Surrogate-model predictions

## scheelite CaWO4(001)/β-NaN3(01-12)
ML-r2SCAN+rVV10 results
work of separation W_sep: 0.57 J m⁻²

## hexagonal AgCoO2(10-10)/tetragonal CuGaSe2(101)
ML-r2SCAN+rVV10 results
work of separation W_sep: 0.77 J m⁻²

## antifluorite Rh2P(111)/orthorhombic NiGe(011)
ML-r2SCAN+rVV10 results
work of separation W_sep: 2.43 J m⁻²

## orthorhombic SrNbO3(101)/orthorhombic Ir2Si(100)
ML-r2SCAN+rVV10 results
work of separation W_sep: 3.34 J m⁻²

## tetragonal MoSi2(110)/C15 YRh2(111)
ML-r2SCAN+rVV10 results
work of separation W_sep: 3.45 J m⁻²

## C15 NdPt2(111)/cubic Li3Sb(100)
ML-r2SCAN+rVV10 results
remark: this method failed a lab check: work of separation
work of separation W_sep: 1.97 J m⁻²

## hexagonal MnAs(10-10)/cubic CoAl2O4(100)
ML-r2SCAN+rVV10 results
remark: this method failed a lab check: work of separation
work of separation W_sep: 1.57 J m⁻²

## tetragonal HfO2(100)/c-BN(110)
ML-r2SCAN+rVV10 results
work of separation W_sep: 2.56 J m⁻²

## cubic LaPb3(110)/orthorhombic YF3(101)
ML-r2SCAN+rVV10 results
remark: this method failed a lab check: work of separation
work of separation W_sep: 0.57 J m⁻²

## P21/c Ba2TiO4(001) on Pmn21 Cu3PSe4(010)
ML-r2SCAN+rVV10 results
work of separation W_sep: 0.69 J m⁻²

## cubic Co2MnSi(111)/rhombohedral InSe(0001)
ML-r2SCAN+rVV10 results
remark: this method failed a lab check: work of separation
work of separation W_sep: 1.54 J m⁻²

## tetragonal LuPO4(110)/cubic BeS(110)
ML-r2SCAN+rVV10 results
work of separation W_sep: 1.31 J m⁻²

## cubic ZrMo2(110)/cubic TlBr(110)
ML-r2SCAN+rVV10 results
remark: this method failed a lab check: work of separation
work of separation W_sep: 1.56 J m⁻²

## kagome CoSn(0001)/cubic YN(100)
ML-r2SCAN+rVV10 results
remark: this method failed a lab check: work of separation
work of separation W_sep: 1.52 J m⁻²

## orthorhombic CaAg(010)/rhombohedral NaRhO2(10-14)
ML-r2SCAN+rVV10 results
remark: this method failed a lab check: work of separation
work of separation W_sep: 1.8 J m⁻²

## tetragonal CuMnAs(100)/cubic BaF2(111)
ML-r2SCAN+rVV10 results
remark: this method failed a lab check: work of separation
work of separation W_sep: 0.77 J m⁻²

## trigonal BaMg2Sb2(0001)/hexagonal CdSe(10-10)
ML-r2SCAN+rVV10 results
work of separation W_sep: 0.67 J m⁻²

## Sb(0001)/WO2(100) stack
ML-r2SCAN+rVV10 results
remark: this method has passed no lab check, and failed one on pairs that react
work of separation W_sep: 0.72 J m⁻²

## Pm-3m SrTl(110) on Fm-3m CsF(100)
ML-r2SCAN+rVV10 results
remark: this method failed a lab check: work of separation
work of separation W_sep: 0.45 J m⁻²

## rock-salt LiF(100)/cubic Cu3NbSe4(100)
ML-r2SCAN+rVV10 results
work of separation W_sep: 0.44 J m⁻²

## α-MoB(001)/monoclinic TiS3(001)
ML-r2SCAN+rVV10 results
remark: this method failed a lab check: work of separation
work of separation W_sep: 1.19 J m⁻²

## fcc Au(100)/rock-salt TbAs(100)
ML-r2SCAN+rVV10 results
work of separation W_sep: 1.74 J m⁻²

## F-43m AlP(110) on Fm-3m KI(110)
ML-r2SCAN+rVV10 results
work of separation W_sep: 0.38 J m⁻²

## fcc Cu(110)/cubic LaPt2(110)
ML-r2SCAN+rVV10 results
work of separation W_sep: 3.02 J m⁻²

## orthorhombic Ir3Si4(100)/hexagonal InN(10-10)
ML-r2SCAN+rVV10 results
remark: this method failed a lab check: work of separation
work of separation W_sep: 3.46 J m⁻²

## C15 MgCu2(111)/spinel ZnCr2O4(100)
ML-r2SCAN+rVV10 results
remark: this method failed a lab check: work of separation
work of separation W_sep: 2.75 J m⁻²

## Ca(111)/W-terminated WC(0001) stack
ML-r2SCAN+rVV10 results
remark: this method has passed no lab check, and failed one on pairs that react
work of separation W_sep: 2.27 J m⁻²

## CsCl-type SmRh(100)/tetragonal ZrS(001)
ML-r2SCAN+rVV10 results
work of separation W_sep: 2.25 J m⁻²

## 1T-PdTe2(0001)/orthorhombic Ba3P4(010)
ML-r2SCAN+rVV10 results
remark: this method failed a lab check: work of separation
work of separation W_sep: 0.71 J m⁻²

## tetragonal TaO2(100)/cubic NaCl(100)
ML-r2SCAN+rVV10 results
remark: this method failed a lab check: work of separation
work of separation W_sep: 0.36 J m⁻²

## tetragonal Nb5Te4(110)/tetragonal W5Si3(101)
ML-r2SCAN+rVV10 results
work of separation W_sep: 1.85 J m⁻²

## P21/c Ca3WO6(001) on Pbca PdSe2(001)
ML-r2SCAN+rVV10 results
work of separation W_sep: 0.62 J m⁻²